Learned estimates of DFT results:

Ca2NiO4 [Pbam], at 300 K; ML-r2SCAN+rVV10; phonon frequency at which cumulative κ_lat reaches 50% of the total: 106 cm-1
CaInAlOS₃ [No. 1], temp. 300 K; ML-r2SCAN+rVV10; phonon frequency at which cumulative κ_lat reaches 50% of the total: 43.0 cm-1
SrCu(PO₄)F [No. 19], temp. 300 K; ML-r2SCAN meta-GGA; phonon frequency at which cumulative κ_lat reaches 50% of the total: 51.1 cm-1
Ag₂Ga₂Te₃O [No. 5], temp. 300 K; ML-r2SCAN+rVV10; phonon frequency at which cumulative κ_lat reaches 50% of the total: 25.7 cm-1
Li₃SbS₄ [No. 31], temp. 300 K; ML-r2SCAN meta-GGA; phonon frequency at which cumulative κ_lat reaches 50% of the total: 41.4 cm-1
lanthanum gallium chromium oxide (LaGaCr₂O₈) [No. 2], temp. 300 K; ML-r2SCAN meta-GGA; phonon frequency at which cumulative κ_lat reaches 50% of the total: 57.3 cm-1
potassium cadmium phosphide (K₄CdP₂) [No. 166], temp. 300 K; ML-r2SCAN+rVV10; phonon frequency at which cumulative κ_lat reaches 50% of the total: 33.9 cm-1
zinc magnesium sulfide (Zn₃MgS₄) [No. 121], temp. 300 K; ML-r2SCAN meta-GGA; phonon frequency at which cumulative κ_lat reaches 50% of the total: 44.2 cm-1
Sr₃CaI₄Cl₄ [No. 186], temp. 300 K; ML-r2SCAN+rVV10; phonon frequency at which cumulative κ_lat reaches 50% of the total: 28.6 cm-1
CeZr3O8 [P-1], at 300 K; ML-r2SCAN meta-GGA; phonon frequency at which cumulative κ_lat reaches 50% of the total: 68.8 cm-1
zinc beryllium oxide (ZnBe₁₅O₁₆) [No. 115], temp. 300 K; ML-r2SCAN meta-GGA; phonon frequency at which cumulative κ_lat reaches 50% of the total: 162 cm-1
Ba4CaP3O11 [Pm], at 300 K; ML-r2SCAN meta-GGA; phonon frequency at which cumulative κ_lat reaches 50% of the total: 37.5 cm-1
Al2AsP [P2], at 300 K; ML-r2SCAN meta-GGA; phonon frequency at which cumulative κ_lat reaches 50% of the total: 63.0 cm-1
Sr₂GaSbSe₅ [No. 36], temp. 300 K; ML-r2SCAN+rVV10; phonon frequency at which cumulative κ_lat reaches 50% of the total: 36.3 cm-1
CaSbMo4O14 [P-1], at 300 K; ML-r2SCAN meta-GGA; phonon frequency at which cumulative κ_lat reaches 50% of the total: 51.6 cm-1
manganese lead sulfide (Mn₂PbS₆) [No. 12], temp. 300 K; ML-r2SCAN+rVV10; phonon frequency at which cumulative κ_lat reaches 50% of the total: 48.1 cm-1
silver lutetium selenide (AgLuSe₂) [No. 122], temp. 300 K; ML-r2SCAN+rVV10; phonon frequency at which cumulative κ_lat reaches 50% of the total: 19.3 cm-1
La₂Cr₃MoW₂O₁₆ [No. 33], temp. 300 K; ML-r2SCAN+U; phonon frequency at which cumulative κ_lat reaches 50% of the total: 51.9 cm-1
Cu₂CoSiSe₄ [No. 121], temp. 300 K; ML-r2SCAN meta-GGA; phonon frequency at which cumulative κ_lat reaches 50% of the total: 35.2 cm-1
aluminum fluoride (AlF₃) [No. 167], temp. 300 K; ML-r2SCAN meta-GGA; phonon frequency at which cumulative κ_lat reaches 50% of the total: 155 cm-1
sodium nickel tungsten oxide (Na₂NiW₂O₈) [No. 2], temp. 300 K; ML-r2SCAN+U; phonon frequency at which cumulative κ_lat reaches 50% of the total: 54.7 cm-1
thallium chromium vanadium sulfide (TlCr₄VS₈) [No. 8], temp. 300 K; ML-r2SCAN meta-GGA; phonon frequency at which cumulative κ_lat reaches 50% of the total: 105 cm-1
manganese tin ruthenium oxide (Mn₇Sn₄RuO₂₄) [No. 12], temp. 300 K; ML-r2SCAN+rVV10; phonon frequency at which cumulative κ_lat reaches 50% of the total: 85.8 cm-1